Machine-learning estimates, not calculations

crystal & symmetry & case & functional & result \\
\hline
tetragonal ZrO2 & - & interstitial Ni atom, q = +1 & ML-predicted r2SCAN & migration barrier 1.61 eV \\
rutile SnO2 & P42/mnm & Zr_Sn substitutional defect paired with the Nb-on-Sn substitution at nearest-neighbour distance & surrogate HSE06 & binding energy with the Fermi level at the conduction band's bottom 0.17 eV \\
4H-SiC & P63mc & Ge on C's site next to vanadium (V, which isn't a vacancy) on C's site & ML-predicted HSE06 & association energy for Ge$_\text{C}^{0}$ + vanadium$_\text{C}^{0}$ ⇌ (Ge$_\text{C}$-vanadium$_\text{C}$)$^{0}$ (positive means attraction) 0.1 eV \\
wurtzite GaN & P63mc & B_Ga-O_i complex & ML-HSE06 & pair binding energy (B_Ga(0) + O_i(0) → B_Ga–O_i(0)) 0.92 eV \\